Within ML-HSE, In2O4Pb in No. 227 is found to have an electronic dielectric constant of 4.5. Within ML-HSE06 + SOC, the interface of Cd0.9375Mg0.0625S0.125Te0.875 with Hg0.0625Cd0.4375Mg0.5Te, coherently strained to (001)-oriented Zn0.0625Mg0.9375Te (remark: this method failed a lab check) is found to have a conduction-band edge of Hg0.0625Cd0.4375Mg0.5Te above that of Cd0.9375Mg0.0625S0.125Te0.875 of 0.5 eV.